Rough figures, taken from calculations and perturbed at random.

System: Ge in place of Al or Ga at the interface of Al0.5Ga0.5As on GaAs(001) (1.56×10¹⁴ per cm²); functional: approximate hybrid DFT (HSE06); ΔE_seg (GaAs bulk → interface): -0.1 eV.
The approximate PBE0 result for the binding energy for (P_{Si}-P_{Si})[0] formed from P_{Si}[-1] + P_{Si}[+1] (positive if bound) of the P–P complex (P_{Si}–P_{Si}) in β-Si₃N₄ (P6₃/m, No. 176) is about 1.2 eV.
If you need the barrier to long-range migration in three dimensions for S diffusing interstitially in wurtzite BeO (2- charge state), approximate hybrid DFT (HSE06) gives about 4.2 eV.
The value we adopt for the approximate r²SCAN+rVV10 separation work of MnIr(110) grown on TaP(001) is 4.7 J m-2.
We consider the O–Sc complex (O_{C}–Sc_{Si}) in 4H-SiC (P6₃mc, No. 186), for which the approximate DFT (r2SCAN) E(d = 3.61 Å) − E(nearest pair) for q = +1 (lowest found) is 1.56 eV.
If approximate HSE06 with spin–orbit coupling is used for the Se-on-Si defect in atomic layer 1 (site 1, next to 4 Si atoms) of the Si/amorphous Ti₀.₅₀Si₀.₅₀ junction, sample 20, the resulting segregation energy ΔE_seg vs. bulk is about -1.4 eV.
The approximate HSE06 with spin–orbit coupling value of the segregation energy ΔE_seg vs. bulk for substitutional Sb on Ge site 3, coordinated by 1 Ti, 2 Ge and 1 Si, in atomic layer 1 of the Si₀.₅Ge₀.₅/amorphous Ti₀.₃₃(Si,Ge)0.67 interface (sample 2) is -1.34 eV.
The valence-band offset (MoSeTe minus MoSSe) that approximate r²SCAN+rVV10 with HSE06 band edges assigns to monolayer MoSSe stacked on monolayer MoSeTe (remark: this method failed a lab check: barrier for holes) is about 0.5 eV.
With the approximate DFT (r2SCAN) functional, the barrier to long-range migration in three dimensions for Co diffusing interstitially in GaP (1+ charge state, unpaired electrons: 2) works out to 0.4 eV.
